Machine-learning estimates, not calculations

Within ML-r²SCAN+rVV10, Fd-3m TiW(100) [bcc (100)] on F-43m GaSb(100) (remark: this method failed a lab check: work of separation) is found to have a work per unit area to separate the interface into two free surfaces of 2.91 J/m².
the orthorhombic Ru2Si(010)/cubic Fe4N(100) interface was studied in ML-r²SCAN+rVV10, where its work per unit area to separate the interface into two free surfaces equals 4.95 J/m².
the cubic SrTl(110)/rhombohedral RbHoS2(10-14) interface was studied in ML-r²SCAN+rVV10 (remark: this method failed a lab check: work of separation), where its work per unit area to separate the interface into two free surfaces equals 0.87 J/m².
the rock-salt NdS(100)/tetragonal W2B(211) interface was studied in ML-r²SCAN+rVV10, where its work per unit area to separate the interface into two free surfaces equals 2.24 J/m².
Within ML-r²SCAN+rVV10, the tetragonal CuGaTe2(110)/cubic PbSe(110) interface is found to have a work per unit area to separate the interface into two free surfaces of 0.78 J/m².
the trigonal GeO2(10-11)/cubic RbBr(110) interface was studied in ML-r²SCAN+rVV10, where its work per unit area to separate the interface into two free surfaces equals 0.65 J/m².
Within ML-r²SCAN+rVV10, the fcc Au(100)/cubic Nb3Pt(100) interface is found to have a work per unit area to separate the interface into two free surfaces of 3.82 J/m².
Within ML-r²SCAN+rVV10, Cr(110) on HfSi2(111) (C49 structure) (remark: this method has passed no lab check, and failed one on pairs that react) is found to have a reversible work per unit area to separate the interface into two free surfaces of 4.2 J/m².
Within ML-r²SCAN+rVV10, the β′-NbRu(101)/trigonal TiS2(0001) interface (remark: this method failed a lab check: work of separation) is found to have a work per unit area to separate the interface into two free surfaces of 2.55 J/m².
the tetragonal CdAs2(100)/monoclinic GaTe(20-1) interface was studied in ML-r²SCAN+rVV10, where its work per unit area to separate the interface into two free surfaces equals 0.32 J/m².
the orthorhombic P2O5(100)/spinel ZnCr2O4(110) interface was studied in ML-r²SCAN+rVV10, where its work per unit area to separate the interface into two free surfaces equals 0.86 J/m².
the orthorhombic PdGe(101)/CsCl-type YbIn(111) interface was studied in ML-r²SCAN+rVV10, where its work per unit area to separate the interface into two free surfaces equals 2.31 J/m².
the hexagonal Be(0001)/α-Ga(001) interface was studied in ML-r²SCAN+rVV10, where its work per unit area to separate the interface into two free surfaces equals 1.87 J/m².
Within ML-r²SCAN+rVV10, the body-centered tetragonal In(001)/CsCl-type TlCl(100) interface (remark: this method failed a lab check: work of separation) is found to have a work per unit area to separate the interface into two free surfaces of 0.32 J/m².
Im-3m Li(100) on Fm-3m Rh(100) was studied in ML-r²SCAN+rVV10, where its work per unit area to separate the interface into two free surfaces equals 3.28 J/m².
Within ML-r²SCAN+rVV10, the cubic LaRu2(100)/cubic CsF(100) interface (remark: this method failed a lab check: work of separation) is found to have a work per unit area to separate the interface into two free surfaces of 0.73 J/m².
the TaN(10-11) [P-62m]/orthorhombic Ru2Si(001) interface was studied in ML-r²SCAN+rVV10, where its work per unit area to separate the interface into two free surfaces equals 3.34 J/m².
the cementite-type Cr3C(010)/hexagonal Ti2AlC(0001) interface was studied in ML-r²SCAN+rVV10, where its work per unit area to separate the interface into two free surfaces equals 5.45 J/m².
Within ML-r²SCAN+rVV10, P63mc AlN(0001)B on R-3m Sb2Te2Se(0001) is found to have a work per unit area to separate the interface into two free surfaces of 0.57 J/m².
Fm-3m Co2FeAl(110) on Pnnm CrB4(101) was studied in ML-r²SCAN+rVV10, where its work per unit area to separate the interface into two free surfaces equals 4.03 J/m².
Within ML-r²SCAN+rVV10, the CsCl-type HoHg(100)/cubic ZrRh3(100) interface is found to have a work per unit area to separate the interface into two free surfaces of 4.2 J/m².
Within ML-r²SCAN+rVV10, the cubic YMg(110)/MAX-phase Ti2GaN(0001) interface is found to have a work per unit area to separate the interface into two free surfaces of 3.08 J/m².
the fcc Cu(100)/orthorhombic BaAg2(011) interface was studied in ML-r²SCAN+rVV10, where its work per unit area to separate the interface into two free surfaces equals 1.88 J/m².
the baddeleyite-type ZrO2(001)–Pd(111) interface was studied in ML-r²SCAN+rVV10 (remark: this method failed a lab check: a work of adhesion's change between two substrates), where its reversible work per unit area to separate the interface into two free surfaces equals 1.37 J/m².
the TiSi2(010) [Cmcm]/orthorhombic MgGeN2(010) interface was studied in ML-r²SCAN+rVV10 (remark: this method failed a lab check: work of separation), where its work per unit area to separate the interface into two free surfaces equals 2.11 J/m².
the tetragonal MnIr(110)/monoclinic CoGe(001) interface was studied in ML-r²SCAN+rVV10, where its work per unit area to separate the interface into two free surfaces equals 4.31 J/m².
Within ML-r²SCAN+rVV10, the antifluorite Rh2P(100)/pyrite-type CuS2(110) interface is found to have a work per unit area to separate the interface into two free surfaces of 3.52 J/m².
the TiSi2(111) [Fddd]/tetragonal TaTe4(100) interface was studied in ML-r²SCAN+rVV10, where its work per unit area to separate the interface into two free surfaces equals 0.61 J/m².
the cubic YZn(110)/C15 HfMo2(110) interface was studied in ML-r²SCAN+rVV10, where its work per unit area to separate the interface into two free surfaces equals 3.21 J/m².
the hexagonal WC(10-10)/cubic TiIr3(100) interface was studied in ML-r²SCAN+rVV10, where its work per unit area to separate the interface into two free surfaces equals 5.67 J/m².
Cmmm BiTi8O7(010) on Fm-3m NbN(100) was studied in ML-r²SCAN+rVV10, where its work per unit area to separate the interface into two free surfaces equals 2.16 J/m².
the orthorhombic FeP2(010)/trigonal MgO2H2(0001) interface was studied in ML-r²SCAN+rVV10, where its work per unit area to separate the interface into two free surfaces equals 0.29 J/m².